Properties predicted by machine learning for known or invented materials (not simulated directly).

- PSU [P-3m1, No. 164]: ML-HSE06 estimated bandgap 0.0 eV